Approximate values from a learned model for materials that may not exist:

Calculations on SnS (100) contacted by RuO2 (110) with ML-r2SCAN+rVV10 with HSE06 band edges (remark: this method failed a lab check) yield a Schottky barrier height for electrons of 0.8 eV.
With ML-r²SCAN, we obtain for Sc5Si3 on α-Ga2O3 (0001) a specific interface energy γi of -4.9 J/m^2.
Calculations on Pr3Al5O12 (space group No. 230) with ML-PBE0 yield a static relative permittivity of 12.
With ML-r²SCAN, we obtain for EuRhInSn (space group No. 62) a bulk elastic modulus of 73 GPa.
With ML-r²SCAN, we obtain for CaTaVIr2 (space group No. 119) a formation energy per atom of -0.6 eV/atom.
With ML-RPBE, we obtain for the (021) surface of YPd5Hg4 (space group Cmmm) a RPBE-calculated carbon adsorption energy ΔE_C* of 3.7 eV.
Calculations on amorphous Fe92Nb8 oxide with ML-r2SCAN+rVV10 (remark: a learned potential made the glass) yield a density of 5.1 g/cm³.
With an ML model of the study of a defect (r2SCAN, against HSE06's band edges), we obtain for the S_i defect in TiO2 (titanium(IV) oxide) (space group No. 61) (remark: further charges may be stable) a defect formation energy (DFE) with EF at the center of the band gap, under defect-favoring growth conditions of 0.9 eV.
With ML-HSE, we obtain for NaLi2Mg3F12 (space group P-1) a clamped-ion dielectric permittivity ε(∞) of 2.2.
With ML-r2SCAN with HSE06's shift, we obtain for amorphous Nb55Te38Si7 oxide (remark: a learned potential made the glass; this method failed a lab check) an estimated Tauc gap of 3.8 eV.
With ML-r²SCAN, we obtain for the V_Ti^× defect in Ti3Mg3N (space group No. 227) (Ti-rich) a formation enthalpy of 2.5 eV.
Calculations on Si in the Co matrix (T = 550 K) with ML-r²SCAN yield a GB segregation free energy of -0.3 eV.